* YHf7NbGe3O24 [P-1]: ML-DFT-r2SCAN (remark: without LO-TO splitting) top optical phonon 836 cm⁻¹
* Ba6Mg5O15 [Cm]: ML-r2SCAN+U (remark: without LO-TO splitting) top optical phonon 888 cm⁻¹